ML estimates for materials that may not exist (not calculations)

Ba2La2Zn8O13 (#8)
functional: ML-r²SCAN + spin-orbit coupling
r2SCAN band gap with spin-orbit coupling: 2.3 eV